Predictions of a model fitted to DFT for real and hypothetical materials (not first-principles results).

ML-r2SCAN + spin-orbit coupling gives C13H22Ga2N2Zn (space group #2) a r2SCAN band gap with spin-orbit coupling of 3.8 eV.
ML-r2SCAN + spin-orbit coupling gives Cs2LaBiAsS7 (space group #10) a r2SCAN band gap with spin-orbit coupling of 1.0 eV.
ML-r2SCAN + spin-orbit coupling predicts that LiMoO2(AsO4) (space group #14) has a r2SCAN band gap with spin-orbit coupling of 3.3 eV.
ML-r2SCAN + spin-orbit coupling gives AcAgTe2S8 (space group I-4) a r2SCAN band gap with spin-orbit coupling of 1.2 eV.
ML-r2SCAN + spin-orbit coupling predicts that BaCdSiTe4 (space group #147) has a r2SCAN band gap with spin-orbit coupling of 1.2 eV.
ML-r2SCAN + spin-orbit coupling gives GeAs2O7 (space group #14) a r2SCAN band gap with spin-orbit coupling of 3.7 eV.
ML-r2SCAN + spin-orbit coupling gives Na4ZnSeO6 (space group #5) a r2SCAN band gap with spin-orbit coupling of 2.1 eV.
ML-r2SCAN + spin-orbit coupling gives CaHf2SnS6 (space group #26) a r2SCAN band gap with spin-orbit coupling of 1.2 eV.
ML-r2SCAN + spin-orbit coupling gives Ba5GeBi2 (space group #62) a r2SCAN band gap with spin-orbit coupling of 0.5 eV.
ML-r2SCAN + spin-orbit coupling gives Na3(SeO4)F (space group #140) a r2SCAN band gap with spin-orbit coupling of 4.8 eV.
ML-r2SCAN + spin-orbit coupling gives palladium diphosphide (space group #14) a r2SCAN band gap with spin-orbit coupling of 0.5 eV.
ML-r2SCAN + spin-orbit coupling gives RbCu2NbO4 (space group #33) a r2SCAN band gap with spin-orbit coupling of 2.1 eV.